These calculated values have been blurred a little, so none is exact

bixbyite Sc<sub>2</sub>O<sub>3</sub>, interstitial aluminum diffusion, q = +3
functional: approximate HSE06
3D migration barrier: 2.59 eV

rutile GeO<sub>2</sub>, interstitial magnesium diffusion, q = +2
functional: approximate r2SCAN
ΔE<sub>m</sub> ([0 0 1] direction): 0.64 eV

diamond-cubic C, interstitial beryllium diffusion, q = +2
functional: approximate r2SCAN
3D migration barrier: 1.61 eV

Au, interstitial carbon diffusion
functional: approximate r2SCAN
3D migration barrier: 0.48 eV

corundum Al<sub>2</sub>O<sub>3</sub>, aluminum-vacancy-assisted migration of aluminum-site tin, q = -2
functional: approximate r2SCAN
remark: 1 of the search's elastic bands or relaxations gave no result, which could hide a lower path
barrier to migration along the (0 0 1) plane: 1.9 eV

bixbyite In<sub>2</sub>O<sub>3</sub>, interstitial gold diffusion, q = +1
functional: approximate r2SCAN
3D migration barrier: 0.79 eV

O1 Zn1, interstitial hydrogen diffusion, q = +1
functional: approximate r2SCAN
3D migration barrier: 0.69 eV

Al1 N1, aluminum-vacancy-assisted migration of aluminum-site lanthanum, q = -3
functional: approximate r2SCAN
barrier to migration along the (0 0 1) plane: 3.24 eV